Values estimated by a neural network

## NiSnS₃ (001) surface (space group C2/m)
ML-r²SCAN+rVV10 results
VBM depth below vacuum: 6.1 eV